crystal & symmetry & system & theory & result \\
\hline
zinc silicate phase IV & - & at 300 K & ML-DFT (r2SCAN) & isotope-pure lattice thermal conductivity (LTC) 5.4 W m-1 K-1 \\
Bi2Si4O11 & P1 & temperature: 300 & ML-DFT (r2SCAN) & lattice contribution to the thermal conductivity at room temperature (directional average, single isotope per element, r2SCAN + BTE) 1.94 W m-1 K-1 \\